Machine-learning estimates, not calculations

## diamond cubic Si (Fd-3m), Zn replacing a Si atom next to a Mn atom at an interstitial site
surrogate HSE06 results
remark: shallow levels aren't counted
+1/0 level below the conduction band minimum: 0.71 eV